Output of a DFT surrogate for materials that may not exist:

At the ML-r2SCAN+rVV10 with HSE06 band edges level, the Zr₃Al₃C₅ (0001)/ZnSe (110) interface (remark: this method failed a lab check) shows an electron Schottky barrier of 0.68 eV. According to ML-r2SCAN, Zn-doped Ir at 550 K has a Gibbs energy of GB segregation of -0.32 eV. According to ML-r2SCAN+rVV10 with HSE06 band edges, cubic antiperovskite Na₃OI (100) with a WO₃ (001) overlayer has a valence band offset Ev(WO₃) − Ev(Na₃OI) of -1.48 eV. At the ML-r2SCAN level, Sc₆RuSb₂ in P-62m, No. 189 shows a formation energy of -0.76 eV per atom. According to ML-r2SCAN with hybrid band edges, a-ZrO₂/4H-SiC (remark: a learned potential made the glass; this method failed a lab check) has a conduction-band offset ΔEc (ZrO₂ relative to 4H-SiC) of 0.28 eV. At the ML-r2SCAN level, Ti₂Ni₂IrCuAl₂ in P-4m2, No. 115 shows an estimated energy band gap of 0.00 eV. According to ML-r2SCAN, the LaPb₃–BP (001) interface has an areal energy density of the interface of 0.51 J m-2. At the ML-HSE06 level, the Mg_Ag defect in AgMg₂InS₄ in I-42m, No. 121 (remark: further charges may be stable) shows a transition level ε(+/0) measured from the VBM of 2.76 eV. According to ML-r2SCAN+rVV10, the (111) surface of LiTlGa2Te3 in P2/m has a surface energy per unit area of 0.36 J m-2. According to ML-r2SCAN+U, YBi₂NiO₆ in R3, No. 146 has a K0 of 111 GPa. At the ML-r2SCAN+U level, FeTiSnO₆ in P2₁/c, No. 14 shows an estimated energy band gap of 0.60 eV. At the ML-r2SCAN+rVV10 with HSE06 band edges level, the Ru (0001)/InGaP₂ (112) [zincblende (110)] interface, coincidence cell 2 (remark: this method failed a lab check) shows an electron Schottky barrier of 0.55 eV. According to ML-HSE06, Rb₄HgCl₆ in R-3c, No. 167 has an estimated energy band gap of 4.24 eV. According to an ML model of the study of a defect (r2SCAN, against HSE06's band edges, with one trapped carrier's self-interaction removed), the N_Se defect in BeInAl₂AsSe₃S in P1, No. 1 (remark: further charges may be stable) has a formation energy of the defect with the Fermi level at mid-gap, under growth conditions that favour it of 2.05 eV. According to ML-HSE06, a (20-21) slab of LiAl₄Os₂H₁₃ in P6₃/mmc, No. 194 (from the bulk band edges) has an ionisation energy of 6.09 eV. At the ML-r2SCAN+rVV10 level, AgNbS₃ in P3₁, No. 144 shows a mean linear CTE at 300 K of 12.6 ppm/K. According to ML-r2SCAN, Zr₃IrGe₃ in C2/m, No. 12 has a G-modulus of 77 GPa. At the ML-r2SCAN level, La₄TaMnC₃O₇ in I-4, No. 82 shows a K0 of 132 GPa. According to ML-r2SCAN, a (110) slab of ZnBaO₂ in I-42d, No. 122 (from the bulk band edges) has an ionisation energy of 4.04 eV. At the ML-r2SCAN+rVV10 level, ZrSeTe (2L) (remark: this method failed a lab check) shows a separation work of 0.300 J m-2. At the ML-r2SCAN+U level, Mn4Al2NiH3O12 in P1 (at 300 K) shows a lattice thermal conductivity κ_pure of isotopically pure material of 10.9 W m⁻¹ K⁻¹. According to ML-r2SCAN, YAlWO₆ in P312, No. 149 has an effective hole mass of 3.3 m_0. According to ML-r2SCAN, Bi and Ga on each other's sites in Bi2Ga4O9 in Pbam (charge: 0) has a ΔE for site exchange of a nearby atom pair of 2.40 eV. At the ML-r2SCAN level, EuAg₄Ga in Cmmm, No. 65 shows a G-modulus of 28.8 GPa. According to ML-r2SCAN, the a-HfSiO₄/RuIr interface (remark: a learned potential made the glass; this method failed a lab check) has an effective work function of 4.81 eV. According to ML-r2SCAN, Na₄Fe₃Ge₃O₁₂F in Cmc2₁, No. 36 has an estimated energy band gap of 2.43 eV. At the ML-r2SCAN with hybrid band edges level, amorphous Sc0.9Zr0.1O1.55 on SiGe (remark: a learned potential made the glass; this method failed a lab check) shows a conduction-band offset ΔEc (Sc₀.₉Zr₀.₁O₁.₅₅ relative to SiGe) of 1.97 eV. According to ML-HSE06, Rb₂PuO₂Cl₄ in C2/m, No. 12 has an estimated energy band gap of 2.86 eV. At the ML-HSE06 level, Pb₄Nb₂O₉ in P6₃/m, No. 176 shows an ε(0) of 30.9. At the ML-r2SCAN+rVV10 level, Pd (001) deposited on ZrSiO₄ (101) (remark: this method failed a lab check) shows a work of interfacial separation per unit area of 1.46 J m-2. At the ML-r2SCAN level, CaScIrZn in R-3m, No. 166 shows a formation energy of -0.56 eV per atom. According to ML-r2SCAN, a (011) slab of Mg₄O(AsO₄)₂ in P-1, No. 2 has a surface energy per unit area of 0.89 J m-2.